# Predictions of a model fitted to DFT for possibly hypothetical materials (not first-principles results)

Calculations on a neutral O monovacancy in KSn<sub>4</sub>(PO<sub>4</sub>)<sub>3</sub> (P3) (O-rich) with ML-r²SCAN+U yield a formation energy of 4.34 eV.
Calculations on Zr<sub>4</sub>PNSe<sub>2</sub> (I2<sub>1</sub>2<sub>1</sub>2<sub>1</sub>) with ML-r2SCAN yield a bulk modulus of 140 GPa.
Calculations on a neutral Ge monovacancy in Ge<sub>2</sub>Se<sub>3</sub> (P-31m) (Ge-rich) with ML-r²SCAN+rVV10 yield a formation energy of 1.46 eV.
With ML-r²SCAN+D3, we obtain for amorphous silicon-tellurium (65 at.% Si and 35 at.% Te) (remark: a learned potential made the glass) a formation energy of -0.03 eV/atom.
Calculations on cubic Sr<sub>2</sub>ZnMoO<sub>6</sub> with ML-r2SCAN yield an electronic permittivity by r2SCAN of 4.85.
Calculations on Fe<sub>2</sub>Ir<sub>7</sub> (P-31m) with ML-r2SCAN yield a plasma frequency of 4.28 eV.
Calculations on spinel Co<sub>2</sub>FeS<sub>4</sub>(110) surface with ML-r2SCAN yield an ionization potential of 5.47 eV.
Calculations on ZrRh<sub>3</sub> on AlGaN<sub>2</sub>(10-10) with ML-r²SCAN with HSE06 band edges (remark: this method failed a lab check) yield an electron barrier of 2.07 eV.
With ML-r²SCAN+rVV10, we obtain for amorphous Zn-W-Si-O (cation ratio Zn:W:Si = 55:35:10) (remark: a learned potential made the glass) a density of 5.60 g/cm³.
With ML-r²SCAN+D3, we obtain for amorphous silicon-arsenic-selenium (13 at.% Si, 5 at.% As and 82 at.% Se) (remark: a learned potential made the glass) an estimated gap without tail states of 1.80 eV.
Calculations on a LaCd(100)/CaF<sub>2</sub>(110) stack with ML-r²SCAN+rVV10 with HSE06 band edges (remark: this method failed a lab check) yield an electron barrier of 1.44 eV.
With ML-r2SCAN, we obtain for Ti3Nb on amorphous HfO2 with 4.5 O/nm² between them (remark: a learned potential made the glass) a unrelaxed work of separation of 3.72 J/m².